Surrogate-model predictions for known or invented materials (not simulated directly):

ML-r2SCAN+rVV10 with HSE06 band edges run on orthorhombic SrN6 (113) grown on cubic Ca2Nb2O7 (110) finished: hole barrier from SrN6 into Ca2Nb2O7 = -0.52 eV
ML-r2SCAN run on a-Si-Sn-Sr-La-O-N (cation ratio Si:Sn:Sr:La = 80:11:6:3, N/(N+O) = 0.25) (remark: a learned potential made the glass) finished: εs = 7.29
ML-r2SCAN run on cubic AlMnRu2 in Fm-3m finished: E_form = -0.48 eV per atom
ML-r2SCAN+rVV10 run on cubic Bi2Ru2O7 (100) on hexagonal Ru (10-10) (remark: this method failed a lab check) finished: work of separation = 2.55 J/m²
ML-r2SCAN run on Hf3Y deposited on amorphous SiO2 (remark: a learned potential made the glass) finished: unrelaxed Wad = 3.16 J/m²
ML-r2SCAN with HSE06's shift run on amorphous B42Si34Zr24 oxynitride with 34% N (remark: a learned potential made the glass; this method failed a lab check) finished: estimated Tauc gap = 4.06 eV
ML-r2SCAN+rVV10 with HSE06 band edges run on cubic ZnSe (110) grown on tetragonal Ca4P2O (101) finished: hole barrier from ZnSe into Ca4P2O = -0.77 eV
ML-r2SCAN run on rhombohedral DyK2GeO5 in R3 finished: E_form = -2.32 eV per atom
ML-r2SCAN+rVV10 run on monolayer PdSe2 on CoSi2(110) finished: work per unit area to rigidly separate the interface = 2.53 J/m²
ML-r2SCAN+rVV10 run on tetragonal In (001) on tetragonal AgGaTe2 (110) (remark: this method failed a lab check) finished: work of separation = 0.56 J/m²
ML-r2SCAN run on Ba impurity in HCP Co at T = 800 K finished: GB segregation free energy = -2.04 eV
an ML model of the study of adsorption in HSE06+D4 (starting from r2SCAN's structures) run on Hf2Rh5Pa3 in Cmc21, (010) surface finished: HSE06-D4 adsorption energy of CO = -2.14 eV